Estimates for ideal, clean interfaces

formula & theory & remark & result \\
\hline
trigonal MgBr$_2$(0001) covered by rhombohedral RbSmSe$_2$(0001) & ML-predicted r2SCAN+rVV10 & - & interface separation energy 0.21 J/m2 \\
Ga(010)/N-terminated tungsten carbide-structured TaN(10$\bar{1}$2) & ML-predicted r2SCAN+rVV10 & this method has passed no lab check, and failed one on pairs that react & work of interfacial separation per unit area 1.77 J/m2 \\
CsCl-type YbPd(110) covered by cubic V$_3$Sb(110) & ML-predicted r2SCAN+rVV10 & - & interface separation energy 3.12 J/m2 \\
hcp Lu(10$\bar{1}$1) covered by cubic AuZn(100) & ML-predicted r2SCAN+rVV10 & - & interface separation energy 3.71 J/m2 \\
cubic SiGe(110) covered by monoclinic TaSe$_3$(001) & ML-predicted r2SCAN+rVV10 & this method failed a lab check: work of separation & interface separation energy 0.98 J/m2 \\
monoclinic ZrSe$_3$(001) covered by hexagonal NbSe$_2$(0001) & ML-predicted r2SCAN+rVV10 & this method failed a lab check: work of separation & interface separation energy 0.31 J/m2 \\
rutile RuO$_2$(100) covered by tetragonal TiAlN$_2$(110) [rock salt (100)] & ML-predicted r2SCAN+rVV10 & - & interface separation energy 2.78 J/m2 \\
cubic PbTiO$_3$(110) covered by tetragonal PdSe(001) & ML-predicted r2SCAN+rVV10 & - & interface separation energy 0.72 J/m2 \\